Machine-learning estimates, not calculations

Q: What does surrogate HSE give for Mg on Ge's site next to interstitial vanadium (V, which isn't a vacancy) in zinc-blende SiGe in F-43m (an ordered alloy)?
A: The binding energy (positive if they attract) (Fermi level at the valence band's top) is 1.43 eV.

Task: estimate the estimated HSE06 result for Br in place of one O atom next to a V_O vacancy in wurtzite ZnO (remark: shallow levels aren't counted).
Answer: thermodynamic charge transition level (+3/+1) from the valence band 1.17 eV